Machine-learning estimates, not calculations

surrogate HSE06 hybrid DFT predicts that a Li–Cr defect pair (Li_i–Cr_i) in zinc blende GaAs (F-43m) has a pairing energy (positive = bound) for Cr_i⁰ + Li_i¹⁺ → (Cr_i–Li_i)¹⁺ of 0.26 eV.
estimated HSE06 hybrid DFT predicts that a Sn–Hf defect pair (SnAl–HfAl) in α-Al2O3 (R-3c) has a pairing energy (positive = bound) for Hf_Al¹⁻ + Sn_Al¹⁻ → (Hf_Al–Sn_Al)²⁻ of 1.22 eV.
ML-predicted HSE06 hybrid DFT predicts that a Fe–As defect pair (Fe_i–As_Si) in c-Si has a pairing energy (positive = bound) for As_Si¹⁺ + Fe_i⁰ + e⁻ → (As_Si–Fe_i)⁰ of 0.09 eV.
ML-estimated HSE06 hybrid DFT predicts that a Be–vacancy defect pair (Be_i–V_Hf) in ferroelectric orthorhombic HfO2 has a pairing energy (positive = bound) for V_Hf¹⁻ + Be_i²⁺ → (V_Hf–Be_i)¹⁺ of 2.34 eV.